Surrogate-model predictions

{"compound": "tetragonal MoO₂(101)/cubic RuAl(110) stack", "method": "ML-r2SCAN+rVV10", "work of separation [J/m²]": 2.63}